## glassy (MgO)$_{0.58}$(GeO$_{2}$)$_{0.24}$(ZnO)$_{0.11}$(SiO$_{2}$)$_{0.07}$
ML-r2SCAN+rVV10 results
remark: a learned potential made the glass
mass per unit volume: 3.77 g/cm³

## BaIrH5 (space group Pna21), temperature: 300
ML-DFT-r2SCAN results
isotopically pure average lattice thermal conductivity at 300 K (r2SCAN, BTE): 2.57 W/mK

## Ga6 Pd1 Pt7 Sb2 Y4 (space group P1)
ML-DFT-r2SCAN results
estimated energy gap: 0.00 eV

## glassy (Ga$_{2}$O$_{3}$)$_{0.371}$(Ta$_{2}$O$_{5}$)$_{0.19}$(Al$_{2}$O$_{3}$)$_{0.164}$(HfO$_{2}$)$_{0.276}$
ML-DFT-r2SCAN results
remark: a learned potential made the glass
zero-frequency dielectric constant: 13.2

## IrO$_{2}$(100) contact to NiO(100)
ML-r2SCAN+rVV10 with HSE06 band edges results
remark: this method failed a lab check
Schottky barrier to the conduction band: 2.79 eV

## Rb2CuAuS2 (space group P-1)
ML-GW (G₀W₀@r2SCAN) results
estimated energy gap: 2.85 eV

## La1 N15 Np1 Ti6 W2 (space group Cm)
ML-DFT-r2SCAN results
static k value: 48.1

## strontium in silver at 600 K
ML-DFT-r2SCAN results
free energy of grain boundary segregation: -0.90 eV

## Ti3RhAl3 (space group Cmcm)
ML-DFT-r2SCAN results
intraband plasma frequency: 2.81 eV

## strontium cerate (0001) surface (space group R$\bar{3}$c)
ML-DFT-r2SCAN results
γ$_{surf}$: 0.99 J/m^2

## junction between In$_{0.125}$Al$_{0.8125}$Ga$_{0.0625}$N and AlN (substrate: AlN(0001))
ML-HSE06+SOC results
remark: this method failed a lab check
valence band offset (first layer relative to the second layer): 0.37 eV

## junction between β-Al$_{0.25}$In$_{0.5}$Ga$_{1.25}$O$_{3}$ and β-(Al$_{x}$In$_{1-x}$)$_{2}$O$_{3}$ (x = 0.75) (substrate: β-Al$_{0.75}$In$_{0.25}$GaO$_{3}$(001))
an ML model of a dielectric-dependent hybrid+SOC results
remark: this method failed a lab check
conduction band offset (second layer relative to the first layer): 0.99 eV

## amorphous W93Fe7 oxynitride with 40% N
ML-r2SCAN with HSE06's shift results
remark: a learned potential made the glass; this method failed a lab check
estimated band gap energy by the Tauc method: 3.01 eV

## H$_{8}$C$_{9}$BrN$_{3}$O$_{7}$ (space group P$\bar{1}$)
ML-r2SCAN+rVV10 results
hole effective mass: 8.8 mₑ

## AlP(110) covered by RbAu(110)
ML-r2SCAN+rVV10 with HSE06 band edges results
valence band offset (film relative to the substrate): 0.88 eV

## PdSi on top of AlGaN$_{2}$(000$\bar{1}$)
ML-DFT-r2SCAN results
interface energy E$_{int}$: 1.30 J/m^2